Estimated by a model fitted to DFT

## Ti3AlC (100) deposited on As2Se3 (010)
estimated r2SCAN+rVV10 results
remark: this method failed a lab check: work of separation
work of separation: 2.5 J/m²

## ZnTe (110) deposited on monoclinic ZrO2 (11-1)
estimated r2SCAN+rVV10 results
work of separation: 0.5 J/m²

## In (001) deposited on Ga3PO7 (11-20)
estimated r2SCAN+rVV10 results
remark: this method failed a lab check: work of separation
work of separation: 1.5 J/m²

## I41/amd Sn(101) on F-43m ZnSe(110)
estimated r2SCAN+rVV10 results
remark: this method failed a lab check: work of separation
work of separation: 0.5 J/m²